ML-hybrid DFT (HSE06) gives monoclinic Po3GeO8 (P2/c) (remark: without LO-TO splitting) a highest zone-center phonon frequency of 746 cm-1.